Machine-learning estimates, not calculations

Calculations on CuZn(110)/B-type pentoxide-type Nb2O5(100) with surrogate r²SCAN+rVV10 (remark: this method failed a lab check: a work of adhesion's change between two substrates) yield a separation work of 0.88 J/m2.